{"formula": "As1 Ca2 O1 Sb1 Sr2", "sg": "I4mm", "xc": "ML-HSE06", "predicted energy gap [eV]": 1.5}
{"formula": "Cd2 N3 Sb1", "sg": "C2", "xc": "ML-r2SCAN+rVV10", "shear elastic modulus [GPa]": 40}
{"formula": "body-centered tetragonal In(101) deposited on monoclinic Ga2O3(100)", "xc": "ML-r2SCAN+rVV10", "remark": "this method failed a lab check", "work of separation (WoS) [J m-2]": 0.5}
{"formula": "1L-GeS/Zn(10-10)", "xc": "ML-r2SCAN+rVV10 with HSE06 band edges", "remark": "this method failed a lab check", "Ec − EF at the interface [eV]": 0.9}